the cubic antiperovskite Ca3PN(110)/cubic cadmium sulfide (110) interface was studied in ML-r2SCAN+rVV10 (remark: this method failed a lab check), where its W_sep equals 1.19 J/m².